Read every value below as a machine-learned estimate of what the stated method would give, not as a calculation or measurement. Some random noise has been added.

The short answer is that the ML-DFT-r2SCAN relaxed film-substrate work of separation for Cr(110) bonded to α-cristobalite-type SiO2(111) with 1.0e15 Al atoms per square centimetre in between (remark: not checked against measurements) is 1.6 J m-2.
With ML-DFT-HSE06, the complex binding energy (energy cost of separating the pair) for neutral defects for a complex of Si-site N and Al at an interstitial site in zincblende Si0.5Ge0.5 (ordered alloy structure) is 3.2 eV.
Based on ML-DFT-r2SCAN, the segregation energy (minimum dopant energy over interface sites minus its energy within the semiconductor) for the N_Si substitutional defect placed at the BaSi6-on-Si(100) interface (remark: an idealized interface) is estimated at about -2.3 eV.
The ML-DFT-HSE06 number for the total neutral-cluster binding energy of the dopant-decorated vacancy AlSeV in Ge is 2.7 eV.
Result for Te at the S position paired with an interstitial Fe atom in 2H-tungsten disulfide (P63/mmc), ML-DFT-HSE06 level, binding energy of the complex (positive if bound) for neutral defects: about 0.0 eV.
The ML-DFT-HSE06 result for the binding energy (positive if they attract) (between neutral defects) of a vacancy of In next to Bi on In's site in InGaZnO4 (P2/m, an ordered alloy) is about 3.45 eV.
